compound, space group, functional, electron band mass [m₀]
Cs3ZnAgBr6, "Pbcn, orthorhombic", ML-DFT-r2SCAN, 0.41
LiIn2S3Cl, "P4332, cubic", ML-r2SCAN+rVV10, 0.36
La9AlGe3S21, R3, ML-DFT-r2SCAN, 1.57
Bi8H8Ag2N6O7S, "Cc, monoclinic", ML-r2SCAN+rVV10, 0.52
Hf2ZrO6, C2/m, ML-DFT-r2SCAN, 1.06
Na2ZnSe2, "Ibam, orthorhombic", ML-r2SCAN+rVV10, 0.223
Sr4IrO6, "R-3c, rhombohedral", ML-DFT-r2SCAN, 5.4
C13H13ClN4O6, "P-1, triclinic", ML-r2SCAN+rVV10, 9.0
TlPb2LaF8, "I-4m2, tetragonal", ML-DFT-r2SCAN, 1.29
Ba3Y2U2Ni6F30, "C2/c, monoclinic", ML-r2SCAN+U, 24.6
NaZr2N3, "P63/mmc, hexagonal", ML-DFT-r2SCAN, 0.75
Na3Ca2UO6, "C2/m, monoclinic", ML-r2SCAN+rVV10, 7.5